ML-HSE06 predicts that triclinic Tl3ZnSnBO8 (P-1, triclinic) has an electronic contribution to the dielectric constant of 4.78.
ML-r²SCAN+rVV10 predicts that cubic BaHg3Sc2W2O12 (Pn-3, cubic) has a predicted energy band gap of 1.50 eV.
ML-r²SCAN+rVV10 predicts that amorphous Ni–B–N (14 at.% Ni, 59 at.% B and 27 at.% N, ρ = 2.648 g/cm³) (remark: a learned potential made the glass) has a formation energy per atom of -0.36 eV per atom.
ML-r²SCAN+rVV10 predicts that ThSi (Cmcm) has a bulk modulus K of 100 GPa.
ML-r2SCAN predicts that amorphous germanium silicon oxide (Ge0.88Si0.12O2) (remark: a learned potential made the glass) has a static k value of 5.35.
ML-r²SCAN with HSE06 band edges gives the interface between NiGe and O-terminated diamond (110) (remark: this method failed a lab check) a φBn of 3.97 eV.
ML-r2SCAN gives CaCuIrO5 (P1) a modulus of elasticity in shear of 47.1 GPa.
ML-r2SCAN predicts that VIr3 on F-terminated diamond(111) has an interfacial energy σ of -2.49 J/m^2.
ML-r²SCAN+rVV10 with HSE06 band edges gives cubic ZnAl2O4 (100)/monoclinic ZnV2O6 (001) a valence band step from ZnV2O6 to ZnAl2O4 of -0.48 eV.
ML-r²SCAN with HSE06 band edges predicts that interstitial N in NaScSnN2 (P63mc) (remark: further charges may be stable) has an acceptor ionization energy (0/-1) of 0.63 eV.
ML-r²SCAN and r²SCAN+rVV10 gives triclinic ZnIn2OS3 (P1, triclinic) a low-frequency dielectric constant of 9.7.
ML-r²SCAN+rVV10 with HSE06 band edges predicts that tetragonal CuGaTe2 (110)/tetragonal AlGaAs2 (100) [zincblende (110)] has a valence band step from AlGaAs2 to CuGaTe2 of 0.38 eV.
ML-r²SCAN+rVV10 predicts that a Pb (111)/CaMoO4 (112) stack (remark: this method failed a lab check) has a work of separation of 0.36 J/m^2.
ML-HSE06 + spin-orbit coupling predicts that the In0.1875Al0.8125N/In0.25Ga0.75N heterojunction, pseudomorphic on GaN(10−10) (remark: this method failed a lab check) has a conduction band step from In0.1875Al0.8125N to In0.25Ga0.75N of -0.85 eV.
ML-r2SCAN predicts that the (11-1) surface of InWO (R-3m) has a WF of 4.15 eV.
ML-HSE06 gives Mg12Mn2CuNiO16 (P4/mmm) a predicted energy band gap of 1.43 eV.
ML-r²SCAN+rVV10 gives the tetragonal KAgS(100) surface (P4/nmm, tetragonal) (from the bulk band edges) an ionization potential (IP) of 3.89 eV.
ML-r²SCAN+rVV10 gives the triclinic LaWO5(001) surface (P1, triclinic) an ionization potential (IP) of 7.77 eV.
ML-r²SCAN+rVV10 with HSE06 band edges gives an Ir (111)/MgTiO3 (0001) stack a φBn of 3.01 eV.
ML-HSE06 predicts that Ta incorporated on the vanadium sublattice (Ta_{V}) in triclinic Mg2V2O7 (magnesium pyrovanadate) (P-1, triclinic) (remark: further charges may be stable) has an E(+1/0) - E_VBM of 1.00 eV.
ML-r²SCAN with hybrid band edges gives amorphous Zr0.9Cu0.1O1.9 on 4H-SiC (remark: a learned potential made the glass; this method failed a lab check) a conduction band step from 4H-SiC to Zr0.9Cu0.1O1.9 of 0.22 eV.
ML-r²SCAN+rVV10 with HSE06 band edges gives P incorporated on the Te sublattice (P_{Te}) in cubic K2Ge2Te3 (P213, cubic) (remark: further charges may be stable) an acceptor ionization energy (0/-1) of 0.63 eV.
ML-r2SCAN predicts that a-ZrO2 with a Zr3Mn metal gate (remark: a learned potential made the glass) has an unrelaxed work of adhesion of 4.00 J/m^2.
ML-r2SCAN predicts that hexagonal NaBC (P63/mmc, hexagonal) has an ε∞ (r2SCAN) of 9.2.